Ba2OTe(001) [P4/nmm]/ZnTe(100) [F-43m] junction
functional: ML-r2SCAN+rVV10 with HSE06 band edges
VBO (Ba2OTe − ZnTe): -0.76 eV

SnAg2BaSe4 (I222), N_Se
functional: ML-DD-RSH-CAM
remark: further charges may be stable
ε(-1/0) − E_v: 0.05 eV

IrRhFeGe (P4/nmm), (100) surface plane
functional: ML-DFT (r2SCAN)
workfunction: 4.79 eV

SnPtSe (Pca21), H_i
functional: ML-hybrid DFT (HSE06)
remark: further charges may be stable
ε(0/+1) − E_v: 0.61 eV

a-Fe27Co30B21Ta22
functional: ML-DFT (r2SCAN)
remark: a learned potential made the glass
energy of formation: -0.04 eV/atom

Zr2Ca4Ge (R-3m), (11-20) surface plane
functional: ML-DFT (r2SCAN)
workfunction: 2.90 eV

In5CoNd (P4/mmm)
functional: ML-DFT (r2SCAN)
plasma frequency: 4.17 eV

Co6Ge2Si (Amm2)
functional: ML-DFT (r2SCAN)
predicted electronic band gap: 0.00 eV

GaSc4GeO (Cmcm), (110) surface plane
functional: ML-RPBE
E_ad of Cl using RPBE: -2.82 eV

ScBiS3 (Pnma)
functional: ML-r2SCANh
static dielectric constant: 30.9

Pt13PdAg3Ca17 (P-6m2)
functional: ML-DFT (r2SCAN)
plasma frequency: 2.81 eV

CoHfB2O6 (R-3)
functional: ML-hybrid DFT (HSE06)
predicted electronic band gap: 4.81 eV

Cu3Si6PoAs2Se8 (P21/m), V_Po
functional: ML-hybrid DFT (HSE06)
remark: further charges may be stable
ε(0/+1) − E_v: 0.22 eV

Al7Mg5Ca2NO16 (Cmc21), (010) surface plane, from the bulk band edges
functional: ML-hybrid DFT (HSE06)
ionization potential: 6.71 eV

AgSrSi3 (I4mm), Ag–Si exchange defect, charge: 0
functional: ML-DFT (r2SCAN)
site-exchange energy for two neighboring atoms: 0.20 eV

ordered Ti2In0.5Al0.5C (P-6m2)
functional: ML-DFT (r2SCAN)
plasma frequency: 3.55 eV

Ta2C(01-11) [P-3m1]/Ag2GeS3(010) [Cmc21] junction
functional: ML-r2SCAN+rVV10
remark: this method failed a lab check
work of separation: 2.35 J/m²

crystalline Tc3Ta on amorphous Al2O3
functional: ML-DFT (r2SCAN)
remark: a learned potential made the glass; this method failed a lab check
effective work function (EWF): 4.37 eV

NbTiAlO6 (P312)
functional: ML-r2SCANh
predicted electronic band gap: 3.68 eV

ordered Sn0.125Ge0.875Se (R3m), Se_Ge, in the growth that favours it most
functional: ML-r2SCAN+rVV10 with HSE06 band edges
remark: further charges may be stable
defect formation energy with E_F halfway between the VBM and CBM: 1.07 eV

Mo15In4Al2 (I4/mmm)
functional: ML-r2SCAN+rVV10
modulus of rigidity: 86 GPa

Pt2PdRh8 (C2/m)
functional: ML-DFT (PBEsol)
E_form: 0.01 eV/atom

amorphous SiO2/HfO2 gate stack with 75% Tb–25% Tl oxide dipole layer
functional: ML-DFT (r2SCAN)
remark: a learned potential made the glass; this method failed a lab check; the HfO2 is largely crystalline
threshold voltage shift: -0.610 V

NiGe(001) [Pnma] contact on LaTaO4(100) [P21/c]
functional: ML-r2SCAN+rVV10 with HSE06 band edges
remark: this method failed a lab check
Schottky barrier height for electrons: 0.79 eV